Estimated by a model fitted to DFT

ML-predicted HSE06 gives the C_{Se}-In_{W} complex in 2H-WSe₂ (remark: shallow levels aren't counted) a (-/2-) charge transition level below the CBM of 0.71 eV. ML-HSE06 predicts that the Al_{Ti}-Cᵢ complex in rutile TiO₂ (remark: shallow levels aren't counted) has a (4+/3+) charge transition level below the CBM of 3.24 eV. ML-HSE06 predicts that the Clᵢ-Coᵢ complex in alpha-Ge (remark: shallow levels aren't counted) has a (2+/+) charge transition level below the CBM of 0.4 eV. surrogate HSE06 gives interstitial Cu next to interstitial H in 3C-SiC (space group F-43m) (remark: shallow levels aren't counted) a (2+/0) charge transition level below the CBM of 1.13 eV.